Surrogate-model predictions for possibly hypothetical materials:

When a-GeSiTeSe (atomic ratio Ge:Si:Te:Se = 23:18:45:14) is calculated with ML-r2SCAN+D3 (remark: a learned potential made the glass), the formation energy per atom is -0.02 eV/atom. We ran ML-r2SCAN+rVV10 on Cd (0001) bonded to SiO2 (101) (α-cristobalite type) (remark: this method failed a lab check) and found that its interfacial cleavage energy is 0.25 J/m2. We ran ML-r2SCAN+rVV10 on a cubic GeTe (100)/MgSiAs2 (101) junction (remark: this method failed a lab check) and found that its work of separation (WoS) is 0.72 J/m2. When 1L SnS on a Tl (0001) electrode is calculated with ML-r2SCAN+rVV10, the work per unit area to rigidly separate the interface is 0.49 J/m2. We ran ML-r²SCAN on rhombohedral Sr3BiRhO6 [R-3c] and found that its static dielectric constant ε0 is 19.2. When monoclinic Au2InSb [P21/c] is calculated with ML-HSE06, the predicted bandgap is 0.00 eV. When the junction between YInO3 and YGa0.25Lu0.75O3 on BaHf0.25Ge0.75O3(001) is calculated with an ML model of a dielectric-dependent hybrid with spin–orbit coupling (remark: this method failed a lab check), the valence band offset ΔEv (positive if lower in YGa0.25Lu0.75O3) is -0.24 eV. When the (121) surface plane of tetragonal Ni4Pt [I4/m] is calculated with ML-r²SCAN, the WF is 4.98 eV. When a magnesium dopant on an indium site in triclinic CsIn3Ag2Te3S3 [P-1] is calculated with ML-r2SCAN+rVV10 with HSE06 band edges (remark: further charges may be stable), the (0/-) level relative to the valence band maximum is 0.22 eV. When K7VCr2Br6F8 [P21/c] is calculated with ML-HSE06, the predicted bandgap is 2.94 eV. When triclinic Sc4Mo [P-1] is calculated with ML-r²SCAN, the incompressibility is 65 GPa. We ran ML-r2SCAN+rVV10 with HSE06 band edges on CuAlS2 (101) on top of ZnGeAs2 (100) and found that its valence band offset ΔEv (positive if lower in ZnGeAs2) is -0.97 eV. We ran ML-r2SCAN with HSE06 band edges on a zirconium dopant on an yttrium site in cubic SrY2O4 [Fd-3m] (remark: further charges may be stable) and found that its (0/-) level relative to the valence band maximum is 5.22 eV. When amorphous Fe48W26Nb19Sc7 oxide is calculated with ML-r²SCAN (remark: a learned potential made the glass), the static dielectric constant ε0 is 14.4. When the (0001) surface plane of trigonal Mg2Tl2SeS4 [P-3m1] (from the bulk band edges) is calculated with ML-r2SCAN+rVV10, the E_vac − E_VBM is 4.96 eV. We ran ML-r2SCAN+U on a neutral oxygen vacancy in orthorhombic MgMn2O5 [Cmcm] (O-rich) and found that its defect formation enthalpy ΔHf is 2.36 eV.